Estimates, from a fitted model

entry: AgCu3Te4V | ML-estimated band gap energy | 1.1 electron volts
entry: AlKSe2 | ML-estimated band gap energy | 3.9 electron volts